Machine-learning estimates, not calculations

We ran ML-r2SCAN+rVV10 on rhombohedral Al2O3 (11-23) with a Ba2ZrS4 (101) overlayer and found that its work of separation is 1.42 J m-2.